Provenance: each value below was estimated by a machine-learned model emulating the named method, and none was calculated or measured. Some random noise has been added.

Going by surrogate HSE06, the Eb (energy released on pairing) for neutral pair from neutral constituents for La on Sn's site next to Mg on Sn's site in alpha-SnO (P4/nmm) should be about 0.3 eV.
If surrogate HSE06 is used for Cl on O's site next to interstitial Ti in anatase TiO2 (I41/amd), the resulting pairing energy for neutral defects (energy released on pairing) is -0.6 eV.
For a complex of one vacancy and two Be and one C on adjoining lattice sites in diamond cubic Si (#227), the vacancy-dopant cluster binding energy (amount by which the neutral cluster lies below all its isolated neutral parts) expected from surrogate HSE06 is about 3.1 eV.
In the case of a single Ga atom replacing Ge sitting between the Y₅Ge₃ film and the Ge(111) surface (remark: an idealized interface), the segregation energy (energy change on moving the dopant from inside the semiconductor to its most stable interface site) from surrogate r2SCAN is about -0.1 eV.
Surrogate r2SCAN predicts the interfacial work of separation for Ru(0001)/B-terminated ScB₂(112̄1) with F at a coverage of 0.50 ML between film and substrate (remark: not checked against measurements) to be about 0.06 J/m².
Evaluating the work of separation (relaxed separated slabs minus the joined interface, per unit area, with the impurity on its preferred side) for the CuAu(101)/TaB(111) interface with 7.4 Zr atoms per square nanometre (remark: not checked against measurements) with surrogate r2SCAN gives about 3.0 J/m².
Here the complex binding energy for neutral pair from neutral constituents (isolated defects minus complex) for a copper–chlorine defect pair (Cu_{Al}–Cl_{As}) in zinc-blende AlAs (F4̄3m) is given by surrogate HSE06 as about 3.1 eV.
The predicted work of separation after relaxation for Ag(111)/RuO₂(101) with B at 0.92 monolayer coverage between film and substrate (remark: this method has passed no lab check, and failed one on pairs that react), using surrogate r2SCAN+rVV10, is about 1.4 J/m².
The surrogate r2SCAN+rVV10 prediction for the relaxed work of separation of the Cu(001)/W₂C(111) interface with S at a dose of 1.0e15 cm^-2 (remark: this method has passed no lab check, and failed one on pairs that react) is 1.49 J/m².
Our surrogate r2SCAN+rVV10 estimate of the relaxed film-substrate work of separation for the Mo(110)/ZrN(110) boundary decorated with B at an areal density of 6.8 nm^-2 (remark: this method has passed no lab check, and failed one on pairs that react) is 4.2 J/m².
